Q: What does ML-HSE06 + SOC give for the In0.5625Ga0.4375As/In0.6875Al0.3125As0.5P0.5 interface, strained to InP (001) (remark: this method failed a lab check)?
A: The valence band discontinuity ΔEv (positive if higher in In0.5625Ga0.4375As) is 0.35 eV.